Machine-learning estimates for possibly hypothetical materials (not simulated directly).

We ran ML-r2SCAN+rVV10 on Rb₂MgTe₂ in No. 72 and found that its m_e* is 0.254 m₀.

We ran ML-r2SCAN+U on MgV₄Si₂Sn₂O₁₃ in No. 2 and found that its m_e* is 3.1 m₀.

When olivine-type LiMnAsO₄ is calculated with ML-DFT (r2SCAN), the m_e* is 0.48 m₀.

When RbAgIF in No. 187 is calculated with ML-r2SCAN+rVV10, the m_e* is 0.35 m₀.

We ran ML-r2SCAN+rVV10 on PaF5 in Pmc21 and found that its m_e* is 31 m₀.

We ran ML-r2SCAN+U+rVV10 on K₃CoCl₅ in No. 140 and found that its m_e* is 31 m₀.

We ran ML-DFT (r2SCAN) on CsK₃Pr₃AgF₂₄ in No. 225 and found that its m_e* is 11.2 m₀.

When Sr₂YSnN₃ in No. 11 is calculated with ML-r2SCAN, without spin-orbit coupling, over all directions, the m_e* is 0.55 m₀.

When Ni2MnGeO6 in P2/c is calculated with ML-r2SCAN+U, the m_e* is 3.5 m₀.

When RbMgAsCl₆ in No. 1 is calculated with ML-r2SCAN+rVV10, the m_e* is 3.1 m₀.

When GdHS in No. 187 is calculated with ML-DFT (r2SCAN), the m_e* is 0.47 m₀.

When Ca₃Ge(SeO₄)₂(OH)₆·3H₂O in No. 194 is calculated with ML-DFT (r2SCAN), the m_e* is 0.59 m₀.